Estimates for ideal, clean interfaces

Within ML-predicted r2SCAN+rVV10, Cmcm V2B3(111) on P-6m2 ZrTe(10-11) is found to have a W_sep of 2.8 J m-2. Within ML-predicted r2SCAN+rVV10, I4/mmm Mn2Au(110) on Cmc21 Zn2PN3(100) (remark: this method failed a lab check: work of separation) is found to have a W_sep of 1.5 J m-2.